Rough figures, taken from calculations and perturbed at random

formula  symmetry  system  theory  remark  result
beta-Ga2O3  C2/m  Hf on Ga's site next to S on O's site  approximate DFT-HSE06  -  E_bind (Fermi level at the conduction band minimum, > 0 is attractive) -0.18 eV
gallium nitride  -  nitrogen–iron defect pair (N_i–Fe_Ga)  approximate DFT-HSE06  -  (+2/+1) charge transition level below the CBM 3.32 eV
wurtzite ZnO  P63mc  N on O's site next to S on O's site  approximate DFT-HSE06  N_O–S_O can rearrange into a lower defect  (+1/0) charge transition level above the VBM 0.94 eV
4H-silicon carbide  -  fluorine–boron defect pair (F_C–B_C)  approximate DFT-HSE06  -  E_bind ((B_C-F_C)^{+2} formed from B_C^{-1} + F_C^{+3}, > 0 is attractive) 1.4 eV
alpha-quartz SiO2  P3221  N on O's site  approximate DFT-HSE06  -  (0/-1) charge transition level below the CBM 4.19 eV
2H-tungsten disulfide  No. 194  rhenium–chlorine defect pair (Re_W–Cl_S)  approximate DFT-HSE06  the donor level of Re_W is probably too deep  E_bind (neutral defects, > 0 is attractive) 1.02 eV
hafnia  No. 29  nickel diffusing interstitially, polar orthorhombic, q=0  approximate DFT-r2SCAN  -  [0 0 1] migration barrier 1.3 eV
ordered Hf0.5Zr0.5O2  No. 7  tantalum–gallium defect pair (Ta_Hf–Ga_Hf), modeled as an ordered alloy  approximate DFT-HSE06  some electrons of Ga_Hf–Ta_Hf(-4) may be the host's own; the host may rearrange around Ga_Hf–Ta_Hf(-4)  (-2/-4) charge transition level above the VBM 5.54 eV
zirconium dioxide  No. 14  titanium diffusing interstitially, monoclinic, q=+4  approximate DFT-r2SCAN  -  [1 0 1] migration barrier 2.3 eV
aluminum nitride  -  calcium–boron defect pair (Ca_Al–B_Al)  approximate DFT-HSE06  -  E_bind ((B_Al-Ca_Al)^{-1} formed from B_Al^{0} + Ca_Al^{-1}, > 0 is attractive) 0.47 eV
α-Al2O3  R-3c  F on O's site next to Zr on Al's site  approximate DFT-HSE06  -  E_bind ((F_O-Zr_Al)^{-2} formed from F_O^{-1} + Zr_Al^{-1}, > 0 is attractive) 2.4 eV
carbon  No. 227  silicon–boron defect pair (Si_C–B_C)  approximate DFT-HSE06  -  E_bind ((B_C-Si_C)^{-1} formed from B_C^{-1} + Si_C^{0}, > 0 is attractive) -1.1 eV
bixbyite In2O3  Ia-3  Hf on In's site next to a vacancy of In  approximate DFT-HSE06  the host may rearrange around Hf_In–v_In(+1)  E_bind ((Hf_In-V_In)^{+1} formed from Hf_In^{+1} + V_In^{0}, > 0 is attractive) 0.92 eV
IGZO  No. 10  tungsten–fluorine defect pair (W_In–F_O), modeled as an ordered alloy  approximate DFT-HSE06  F_O–W_In(+4) may not be converged; W_In(+3) may not be converged  E_bind ((F_O-W_In)^{+4} formed from F_O^{+1} + W_In^{+3}, > 0 is attractive) -1.43 eV
tetragonal STO  -  sodium–aluminum defect pair (Na_Sr–Al_Ti)  approximate DFT-HSE06  sensitive to the host's soft mode; the perfect host can distort, which the reference lacks; the host may rearrange around Al_Ti–Na_Sr(0)  E_bind (neutral defects, > 0 is attractive) 0.38 eV
germanium  -  indium–aluminum defect pair (In_Ge–Al_Ge)  approximate DFT-HSE06  -  E_bind ((Al_Ge-In_Ge)^{-1} formed from Al_Ge^{-1} + In_Ge^{-1} + h⁺, > 0 is attractive) -0.41 eV
beryllium oxide  No. 186  phosphorus diffusing interstitially, wurtzite, q=-1  approximate DFT-r2SCAN  -  3D migration barrier 0.73 eV
2H-molybdenum disulphide  No. 194  hydrogen–niobium defect pair (H_i–Nb_Mo)  approximate DFT-HSE06  -  E_bind (Fermi level at the conduction band minimum, > 0 is attractive) -0.21 eV
silicon  -  cobalt–gallium defect pair (Co_i–Ga_Si)  approximate DFT-HSE06  -  E_bind (Fermi level at the conduction band minimum, > 0 is attractive) 1.08 eV
ZrSiO4  I41/amd  La on Zr's site next to N on O's site  approximate DFT-HSE06  -  E_bind (neutral defects, > 0 is attractive) 1.72 eV
zircon-type hafnium silicate  -  vacancy–boron defect pair (V_O–B_Si)  approximate DFT-HSE06  -  E_bind ((B_Si-V_O)^{-1} formed from B_Si^{-1} + V_O^{0}, > 0 is attractive) -0.73 eV
hexagonal La2O3  P-3m1  Ge on La's site next to N on O's site  approximate DFT-HSE06  some electrons of Ge_La–N_O(-4) may be the host's own  E_bind (Fermi level at the conduction band minimum, > 0 is attractive) 0.65 eV
β-silicon nitride  -  phosphorus–hafnium defect pair (P_Si–Hf_Si)  approximate DFT-HSE06  -  (+1/-1) charge transition level above the VBM 3.38 eV
germania  No. 136  bromine diffusing interstitially, rutile, q=+1  approximate DFT-HSE06  -  [0 0 1] migration barrier 0.88 eV